Estimates, from a fitted model

# ML-estimated electrical resistivity [μΩ cm]; ML-estimated volume per atom [Å³]; ML-estimated hardness H [GPa]; ML-estimated bulk modulus [GPa]; ML-estimated formation enthalpy [eV/atom]
Ag10Eu11: 45.7 30.2 0.78 31 -0.31
Al3Co5: 37.9 11.71 5.6 170 -0.39
Mo2Co2Dy: 51 15.93 5.1 160 -0.10
Zr3.6Hf2.4C5O: 34.6 12.82 22 220 -1.44
TaSb: 127 20.5 4.1 140 -0.24
NbTaTiHfDyC5: 61 12.20 23 230 -0.84
Ir2Al8Se: 140 16.60 7.1 120 -0.65
Al2Mn3C2: 139 11.13 7.3 140 -0.19
SrNi: 44.1 26.5 1.6 35 -0.04
Zn7Ru9Bi8: 111 18.95 3.4 120 0.00
Mn2Zr4O: 160 17.01 7.2 140 -0.95
FeZr: 22.8 16.30 5.0 140 -0.19
SrNa: 20.9 48.1 0.28 10 -0.02
ScYGe: 119 22.9 4.5 76 -0.88
Co2.99Ni0.01Sn2Se2: 396 16.73 4.7 100 -0.28
NdB2Ir3: 64 13.53 15 260 -0.64
AlMgYb: 42.5 24.2 3.1 49 -0.30
PrSi0.43Al1.57: 70 22.6 5.4 76 -0.66
Ni11TiCe: 43.8 12.39 4.8 170 -0.27
ZrOs3Ru2: 38.6 15.22 6.9 300 -0.17
Al3NiCe: 53 18.41 5.6 90 -0.60
GdSiNi0.6Pd2.4: 80 16.44 5.2 130 -0.87
Hf2Te2Ge: 86 23.8 3.4 47 -0.84
Ce0.97Bi0.03Co1.85As2: 113 16.76 5.0 90 -0.78
La0.79Lu0.21As: 253 27.5 4.3 80 -1.64
CaFeNi0.95Co0.05As2: 127 17.19 4.6 64 -0.63
LaAl3Pt: 32.9 19.82 5.3 100 -0.89
BaSi5: 160 20.8 5.3 75 -0.23
MnRh0.97Ni0.03Si: 143 13.84 7.5 150 -0.65
SnNi3C: 51 11.64 5.6 180 -0.09
CaFe1.79Co0.21P2: 103 14.89 5.7 79 -0.85
Cr3Al2C [P4132]: 271 11.64 9 170 -0.19